Machine-learning estimates, not calculations

GaN (gallium(III) nitride), (C_Ga + Hf_Ga) complex by surrogate HSE06 => pairing energy for C_Ga⁺ + Hf_Ga⁺ + 2 e⁻ → (C_Ga–Hf_Ga)⁰ (positive if bound) 0.73 eV
bixbyite In2O3 in Ia-3, Ca on In's site next to Zn on In's site by ML-predicted HSE06 => pairing energy for Fermi level at the conduction band minimum (positive if bound) -0.33 eV
monoclinic zirconium dioxide, (In_Zr + W_Zr) complex by ML-predicted HSE06 (remark: shallow levels aren't counted) => Ec − ε(+/0) 2.04 eV
zinc-blende GaAs in F-43m, Si on As's site next to Zr on Ga's site by ML-estimated HSE06 => pairing energy for Si_As⁻ + Zr_Ga⁺ → (Si_As–Zr_Ga)⁰ (positive if bound) 0.4 eV